Rough figures, taken from calculations and perturbed at random

Within approximate HSE06, substitutional silicon on the zirconium site complexed with the zirconium vacancy in monoclinic zirconium(IV) oxide in #14 (remark: the host may rearrange around Si_Zr–v_Zr(0); the host may rearrange around v_Zr(0); v_Zr can rearrange into a lower defect) is found to have a pair binding energy for Fermi level at the host's own trapped hole's level (positive if bound) of 0.28 eV.
Within approximate HSE06, N on O's site next to a vacancy of O in HfO2 in Pca21 (remark: a level of N_O–v_O may be missing) is found to have a pair binding energy for Fermi level in the middle of the gap (positive if bound) of 0.7 eV.
Within approximate HSE06, migration of the indium interstitial in bixbyite yttrium sesquioxide (triply positive) is found to have a barrier to long-range migration in three dimensions of 1.97 eV.
Substitutional aluminum on the titanium site complexed with substitutional magnesium on the titanium site in rutile (titanium(IV) oxide) was studied in approximate HSE06 (remark: sensitive to the host's soft mode; the host may rearrange around Al_Ti–Mg_Ti(+1)), where its pair binding energy for (Al_Ti-Mg_Ti) (q = +1) formed from Al_Ti (q = +1) + Mg_Ti (q = 0) (positive if bound) equals 0.85 eV.
Within approximate r²SCAN, vacancy-assisted diffusion of substitutional aluminum on zinc sites in ZnO (zinc monoxide) (singly negative) is found to have a migration barrier within the (0 0 1) plane of 1.33 eV.
Within approximate HSE06, substitutional nitrogen on the oxygen site complexed with the aluminum vacancy in rhombohedral lanthanum aluminium oxide is found to have a pair binding energy for (N_O-V_Al) (q = +1) formed from N_O (q = +3) + V_Al (q = -2) (positive if bound) of 5.75 eV.
Substitutional carbon on the boron site complexed with antisite nitrogen on the boron sublattice in h-boron nitride was studied in approximate HSE06 (remark: some electrons of C_B–N_B(-2) may be the host's own), where its (-/2-) double acceptor level below the conduction band equals 0.98 eV.
Within approximate HSE06, substitutional calcium on the aluminum site complexed with substitutional yttrium on the aluminum site in alpha-aluminum(III) oxide is found to have a pair binding energy for Fermi level at the conduction band minimum (positive if bound) of 0.07 eV.